Q: What does ML-HSE give for Al6InGaTe12 in P4mm?
A: The estimated band gap is 1.69 eV.

Q: What does ML-HSE give for Tl3PS4 in Pnma?
A: The estimated band gap is 2.60 eV.

Q: What does ML-GW (G₀W₀@HSE06) give for AlInMgS4 in #74?
A: The estimated band gap is 3.09 eV.

Q: What does ML-HSE give for ordered BaZr0.875Ti0.125O3 in #186?
A: The estimated band gap is 4.65 eV.

Q: What does ML-HSE give for Ni4VMg2O12 in #8?
A: The estimated band gap is 1.88 eV.

Task: estimate the ML-HSE result for In4CaNaN4 in #10.
Answer: estimated band gap 1.04 eV

Q: What does ML-HSE06 with spin-orbit coupling give for VAg3Te4 in #215?
A: The estimated band gap is 1.05 eV.

Task: estimate the ML-HSE result for MnSn2V8CrO28 in P-1.
Answer: estimated band gap 1.97 eV

Q: What does ML-HSE give for YP2O4I in #123?
A: The estimated band gap is 1.98 eV.

Task: estimate the ML-HSE result for B3PS4F12 in #15.
Answer: estimated band gap 3.10 eV

Q: What does ML-HSE give for K2Sb2TeSe3 in P1?
A: The estimated band gap is 1.55 eV.

Q: What does ML-HSE give for Nb2Sc2F13 in #1?
A: The estimated band gap is 1.64 eV.

Q: What does ML-HSE give for MnGa(BO4)2 in C2/c?
A: The estimated band gap is 1.22 eV.

Task: estimate the ML-HSE result for Lu3TaV3O14 in Cmcm.
Answer: estimated band gap 1.77 eV

Task: estimate the ML-HSE result for Cs2BH4 in #11.
Answer: estimated band gap 0.00 eV

Task: estimate the ML-HSE result for ordered Cs0.5Na0.5CaH3 in #225.
Answer: estimated band gap 3.95 eV